Rough figures, taken from calculations and perturbed at random

compound & symmetry & system & functional & remark & result \\
\hline
beta-Ga2O3 & C2/m & Al on the Ga site next to Ti on the Ga site & approximate HSE06 & - & E_B (neutral) 0.2 eV \\
α-Al2O3 & - & interstitial O paired with interstitial O & approximate HSE06 & - & binding energy with pair and constituents neutral -0.01 eV \\
monoclinic HfO2 & - & complex of carbon in place of one oxygen atom and lanthanum replacing a hafnium atom & approximate HSE06 & the host may rearrange around C_O–La_Hf(+5); C_O–La_Hf(+5) may not be converged; the host may rearrange around C_O(+6); C_O(+6) may not be converged & binding energy for C_O(+6) + La_Hf(-1) → C_O–La_Hf(+5) 1.79 eV \\
monoclinic ZrO2 & - & N on O's site next to a vacancy of O & approximate HSE06 & - & fixed-charge binding energy (q = -1) 0.32 eV \\
silicon & - & complex of nitrogen replacing a silicon atom and sulfur at a silicon site & approximate HSE06 & - & binding energy of the 0 complex 2.72 eV \\
HfZrO4 & Pc & Si in place of one Hf atom beside Al at a Zr site, an ordered alloy & approximate HSE06 & the host may rearrange around Al_Zr–Si_Hf(+2); the host may rearrange around Al_Zr(+1) & energy gain upon Al_Zr(+1) + Si_Hf(+1) → Al_Zr–Si_Hf(+2) 0.78 eV \\
bixbyite Y2O3 & - & nearest-neighbour pair of a single O vacancy and Hf substituting for Y & approximate HSE06 & - & neutral complex dissociation energy 0.13 eV \\
A-La2O3 & - & Ge_La-V_La complex & approximate HSE06 & the host may rearrange around Ge_La–v_La(0); Ge_La–v_La can rearrange into a lower defect; the host may rearrange around v_La(-1) & binding energy associated with Ge_La(+1) + v_La(-1) → Ge_La–v_La(0) 0.5 eV \\
α-quartz SiO2 & - & nearest-neighbor pair of a missing Si atom and a C atom occupying a Si site & approximate HSE06 & C_Si–v_Si(-3) may not be converged; C_Si–v_Si can rearrange into a lower defect; v_Si(-3) may not be converged & binding energy (positive if they attract) (C_Si(0) + v_Si(-3) → C_Si–v_Si(-3)) 1.26 eV \\
4H-SiC & - & extra H atom between lattice sites and Cl on the C sublattice on neighbouring sites & approximate HSE06 & - & binding energy (positive if they attract) (Cl_C(0) + H_i(-1) → Cl_C–H_i(-1)) 0.88 eV \\
BN & F-43m & magnesium in place of one boron atom next to a vacant nitrogen site & approximate HSE06 & v_N can rearrange into a lower defect & charge-neutral pair binding energy 7.44 eV \\
diamond & - & one C atom in an interstitial position and the S-on-C substitution side by side & approximate HSE06 & the host may rearrange around S_C–C_i(-1) & fixed-charge binding energy (q = -1) 5.42 eV \\